These calculated values have been blurred a little, so none is exact.

Here the segregation energy (from the interior of Al0.5Ga0.5As) for In in place of Al or Ga at the interface of Al0.5Ga0.5As on GaAs(001) (1.56×10¹⁴ per cm²) is given by approximate DFT-HSE06 as 0.0 eV.
Here the valence offset (film less substrate) for I-42d CuInSe2(110) on Pmc21 ScAlN2(110) [wurtzite (10-10)] is given by approximate r²SCAN+rVV10 with HSE06 band edges as about 1.2 eV.
The approximate DFT-HSE06 result for the binding energy (positive if they attract) (between neutral defects) of Mg_Ti-V_Sr in antiferrodistortive strontium titanate (remark: sensitive to the host's soft mode; the perfect host can distort, which the reference lacks; the host may rearrange around Mg_Ti–v_Sr(0); the host may rearrange around Mg_Ti(0); the host may rearrange around v_Sr(0)) is 0.88 eV.
Result for the Sc-on-Al or Sc-on-In substitutional defect at the interface of In0.5Al0.5As on (001) InP (incorporated dose: 1.43x10^14 at/cm2), approximate DFT-HSE06 level, partition energy (inside In0.5Al0.5As less inside InP): 0.25 eV.
The approximate DFT-HSE06 functional places the binding energy (positive if they attract) (between neutral defects) for Cu_Ga-S_As in zinc-blende gallium arsenide (F-43m) at 2.17 eV.
According to approximate r²SCAN+rVV10, the work of separation for spinel MgSc2S4(100) covered by tetragonal Ca4As2O(001) equals about 0.90 J/m².
Q: What is the approximate r²SCAN with HSE06 band edges electron barrier for the ZnTe(110)/IrSn interface (remark: this method failed its lab check)? A: about 1.19 eV.
[approximate DFT-HSE06] The transition level below conduction band (-1/-2) for Mg_Zr-V_O in m-zirconia is 0.64 eV.
Evaluating the segregation energy (from the interior of Si) for Pb in place of Ge or Si at the interface of Si on Si0.75Ge0.25(001) (1.66×10¹⁴ per cm²) (remark: the alloy is an ordered stand-in) with approximate DFT-HSE06 gives 0.0 eV.
Within the approximate PBE0 approximation, the binding energy (positive if they attract) (Ca_La(0) + Sr_La(-1) → Ca_La–Sr_La(-1)) for Ca_La-Sr_La in rhombohedral perovskite lanthanum aluminate takes the value about 0.13 eV.
Applied to the Si/Si0.75Ge0.25(001) heterostructure with Se replacing an interfacial Ge or Si atom (incorporated dose: 1.66x10^14 at/cm2) (remark: the alloy is an ordered stand-in), approximate DFT-HSE06 gives the energy relative to the main interface site (in place of Ge, in the interior of Si0.75Ge0.25) as about 0.04 eV.
System: C_N-C_N in beta-silicon nitride (P63/m); functional: approximate DFT-HSE06; metastable transition level below conduction band (0/-1): 1.98 eV.
For the B-on-Al or B-on-Ga substitutional defect at the interface of AlAs on (001) GaAs (incorporated dose: 0.78x10^14 at/cm2), approximate DFT-r2SCAN gives the shift of the band offsets (AlAs less GaAs) as about 0.00 eV.
With approximate DFT-HSE06, the transition level below conduction band (0/-1) for Zr on Al's site in alpha-Al2O3 (R-3c) is 1.0 eV.
When Ta migration by the vacancy mechanism in Rh (Fm-3m, fcc, on Rh's site, paired with a vacancy of Rh) is treated with approximate DFT-r2SCAN, the solute-vacancy binding energy (positive if they attract) is about -0.02 eV.
Turning to Ca_Hf-Zr_Hf in monoclinic hafnium oxide (P21/c), the approximate DFT-r2SCAN lowest energy found relative to the nearest pair (charge -2, 4.54 Å apart) amounts to about 0.12 eV.
In the case of Mg_Si-Si_C in 4H-silicon carbide, the lowest energy found relative to the nearest pair (charge -2, 3.61 Å apart) from approximate DFT-r2SCAN is -0.60 eV.
For Ti_Hf-Y_Hf in hafnon (hafnium silicate), we find the approximate PBE0 binding energy (positive if they attract) (Ti_Hf(0) + Y_Hf(0) → Ti_Hf–Y_Hf(0)) to be about 0.32 eV.
